formula	space group	theory	frequency ω of the strongest infrared-active mode [cm⁻¹]
In(C2H6OS)2(SCN)2	P-1	ML-r²SCAN+rVV10 and r²SCAN	2262
IrYMn3O6	R-3c	ML-r2SCAN meta-GGA	425
GeNbSbO6	P-1	ML-r2SCAN meta-GGA	501
AgLaO2	R-3m	ML-r2SCAN meta-GGA	260
TmRbO2	R-3m	ML-r2SCAN meta-GGA	240
AgLaSeS	P21	ML-r2SCAN meta-GGA	176
CaV4S9	P4/n	ML-PBEsol+U	376
Bi3NiAcO7	P21	ML-r²SCAN+U and HSE06	254
Al2K2Si3O10	Fdd2	ML-r2SCAN meta-GGA	993
Eu2(CN2)F2	C2/m	ML-r²SCAN and HSE06	2115
ThO2 (thorium(IV) oxide)	Pa-3	ML-r2SCAN meta-GGA	235
MnAs4F18	P21/c	ML-r²SCAN+U+rVV10 and HSE06	584
PuPbF6	R-3m	ML-r²SCAN+U and HSE06	423
MgCu2SiSe4	Pmn21	ML-r2SCAN meta-GGA	393
MnBa3Si2O9	P-3m1	ML-r²SCAN+U and HSE06	287
WRa2O4	C2/c	ML-r²SCAN+rVV10 and r²SCAN	529
IrScLaO6	P-31c	ML-r²SCAN and HSE06	472
ScMgBaF7	P21/c	ML-r²SCAN+U and HSE06	465
Y6Ga3Si12N25	P2/m	ML-r2SCAN meta-GGA	812
YAlF6	R-3	ML-r²SCAN+U and HSE06	576
C6H16BrN	P21	ML-r2SCAN meta-GGA	2445
TaLiTeO6	P42nm	ML-r2SCAN meta-GGA	488
Mg2Zn4Sn3Ge3As12	P-1	ML-r2SCAN meta-GGA	267
MgP2	R3m	ML-r²SCAN+rVV10 and r²SCAN	266